Estimates, from a fitted model

# ML-estimated elastic constant C44 [GPa]; ML-estimated Debye temperature [K]; ML-estimated energy of formation [eV per atom]; ML-estimated room-temperature thermal conductivity [W/(m K)]; ML-estimated hardness H [GPa]
NbPtW, 89 311 -0.33 13.7 8.6
MnAl2Te4, 25.0 199 -0.60 2.59 1.96
DyCo10Fe2, 82 381 -0.10 22.5 4.39
Ru5Si3 [No. 140], 108 427 -0.48 9.8 10.6
TmAsSe4, 19.1 199 -0.87 1.37 1.75
Tl3PS3, 7.7 121 -0.39 0.451 0.498
V8Rb, 26.2 301 0.09 11.0 3.85
PN [Fm-3m], 72 674 0.26 58 11.9
Hf3O, 88 267 -1.52 6.8 6.7
CaIF [No. 129], 13.2 207 -3.03 2.31 1.34
ZnPbF3, 29.7 279 -2.26 1.74 2.38
NaTe2Tl, 8.6 126 -0.52 0.70 0.60
MoC [No. 187], 273 784 -0.21 143 23.1
Br6K1.94PtTl0.06 [No. 225], 8.7 131 -1.14 0.64 0.81
Zr5Ge2.8Ru0.2, 77 354 -0.88 10.6 9.1
KCl0.62Br0.38, 6.2 203 -2.18 3.27 0.086
Ca2Lu3B2As3O17, 49.6 442 -2.82 2.37 7.2
Fe1.4625Ni1.4625Ca0.081Mg0.069Al1.9Si3O12, 91 716 -2.72 3.81 13.4
ZrRe2O8, 23.7 291 -2.18 4.93 5.2
Cu0.09Fe0.91O, 54 466 -1.44 4.21 6.0
Fe0.9118Cr0.0282O, 49.5 461 -1.48 5.3 5.3
Zn3Cr2N4, 74 508 -0.48 7.9 11.4
TaAl0.2B1.8, 217 611 -0.65 48.7 26.7
Co2.38Cu0.05Fe0.47Ca0.12Al1.98Ge3O12, 94 621 -2.21 4.20 12.4
ZrN0.92Si0.08 [No. 225], 140 572 -1.84 27.1 20.8
SrTlF3 [No. 221], 14.9 217 -3.13 1.15 1.41
Cu0.9Cd0.1, 70 314 0.00 216 3.07
F [No. 229], 1.59 157 -0.18 2.80 0.51
Al0.31Sc0.69N, 154 819 -1.95 8.8 18.2
Ca2TmAu, 18.4 172 -0.48 29.9 1.23
Ti1.2Ni0.8, 57 397 -0.32 8.3 8.5